Estimates, from a fitted model

# ML-estimated band gap energy [electron volts]; ML-estimated highest zone-centre phonon frequency [cm^-1]; ML-estimated thermal conductivity k [W/(m K)]; ML-estimated shear modulus G [GPa]; ML-estimated formation enthalpy per atom [eV/atom]
Ca3PtPbN4: 0.79 789 3.30 45 -0.63
Pb0.67La0.22V0.15Ti0.85O3: 3.16 859 1.34 52 -2.76
Al0.95In0.05CuGeSe4 (space group I-4): 1.81 358 1.85 25 -0.60
HRhO2: 2.05 1685 12.0 79 -1.01
Ag3PSe2Cd2: 1.07 304 0.52 19 -0.27
RbNiP2: 0.70 491 4.14 19 -0.48
Ba1.95Sr0.05GeTe2Se2: 1.46 275 0.67 14 -1.40
In0.995Se0.995P0.0033B0.0067: 1.31 289 5.4 15 -0.59
Ge0.1Sr0.9S: 3.42 265 2.30 33 -2.23
AlN0.9828O0.0172 (space group P-6m2): 5.93 774 86 120 -1.64
K3Li6CrSb5: 0.49 371 1.79 15 -0.57
PbTe0.45Se0.55: 0.25 43.8 1.36 25 -0.43
K2Mn2O7: 1.00 899 1.70 9 -1.51
CdCl2H8N4: 5.01 2995 1.49 12 -0.36
SiPbSe3: 1.87 521 0.66 15 -0.54
Sr3Bi4S9: 1.08 263 0.86 25 -1.10
HgFe2S4: 0.80 391 2.75 18 -0.47
KTa0.9As0.1O3: 3.57 765 5.3 100 -2.82
Be3As1.6P0.4: 1.30 646 13.6 60 -0.32
Mn0.06TePb0.94: 0.37 42.0 1.68 23 -0.36
Cd6Sc3P4Sb3: 0.57 296 2.12 31 -0.58
Sm2Ga2SiO8: 5.43 957 2.35 63 -3.14
Cs3Nb2PSe11: 1.49 435 0.59 8 -0.86
MnB2(SSb)2: 1.13 742 6.0 31 -0.35